Formula	Space group	Case	Theory	Remark	Result
Ta in Pd at 500 K	-	-	ML-DFT-r2SCAN	-	ΔG_seg (bulk → GB) -0.1 eV
amorphous Sb29Si34In37	-	-	ML-r²SCAN+rVV10	a learned potential made the glass	E-modulus 51 GPa
BaSr₂Tl₆Te₆	P3̄, #147	diffusion of interstitial Tl, ion charge: 2, path: the easiest	ML-r²SCAN+rVV10 on a learned potential's paths	-	E_m 0.4 eV
Sc3Si5ON9	Pbcm	-	ML-DFT-r2SCAN	without LO-TO splitting	highest Γ-point phonon frequency 1108 1/cm
monolayer BiOBr on Cu(111)	-	-	ML-r²SCAN+rVV10	-	unrelaxed work of separation W_sep 0.4 J m-2
Ag₃O	P6₃/mmc, #194	-	ML-DFT-r2SCAN	-	predicted energy band gap 0.0 eV
Co₃Al(101̄2) slab	P6₃/mmc, #194	-	an ML model of the study of adsorption in HSE06+D4 (starting from r²SCAN's structures)	-	O* adsorption energy ΔE_ads (hybrid DFT, HSE06+D4) -0.7 eV
Sc2GeSe5	Imm2	-	ML-r²SCAN+rVV10	-	predicted energy band gap 0.7 eV
Mn₂V₁₂Fe₆CoRu₃	R3m, #160	-	ML-DFT-r2SCAN	-	formation enthalpy -0.1 eV per atom
AlY deposited on alumina, with 7 interfacial O atoms per nm²	-	-	ML-DFT-r2SCAN	a learned potential made the glass	unrelaxed work of separation 2.6 J m-2
melt-quenched amorphous (SnO₂)₀.₅₁(HfO₂)₀.₂(ZnO)₀.₁₇(GeO₂)₀.₁₂	-	-	ML-r²SCAN+rVV10	a learned potential made the glass	E-modulus 121 GPa
Ba₂BiAlSe₅	Pnma, #62	evaluated at temperature T = 300 K	ML-DFT-r2SCAN	-	lattice thermal conductivity κ_pure of isotopically pure material 0.9 W m⁻¹ K⁻¹